# Approximate values from a learned model for materials that may not exist (not calculations)

We ran ML-hybrid DFT (HSE06) on the (100) surface of BaSe (Fm-3m, no. 225) (from the bulk band edges) and found that its ionization energy is 4.88 eV.
When monolayer BiOCl on In(101) is calculated with ML-r2SCAN+rVV10, the unrelaxed work of separation is 0.29 J/m².
We ran ML-r2SCAN, from the Fermi surface on HfZr6TaN8 (P-1, no. 2) and found that its mean plasma frequency is 6.99 eV.
When ZnMo2O6 (P2_1/c, no. 14) is calculated with ML-hybrid DFT (HSE06) (remark: without LO-TO splitting), the highest zone-center phonon frequency is 885 cm-1.